Estimates from a network trained on simulations for real and hypothetical materials (not calculations)

[ML-r2SCAN+rVV10] KGeP (P6_3mc): single-crystal elastic constant C12 = 26 GPa
[ML-DFT (r2SCAN)] CoNb5Ta6 (Immm): single-crystal elastic constant C12 = 152 GPa